# Approximate values from a learned model

ML-r2SCAN run on orthorhombic Sc7V18Sn5 in Cmcm finished: Im ε_inter at ħω = 1 eV = 36.4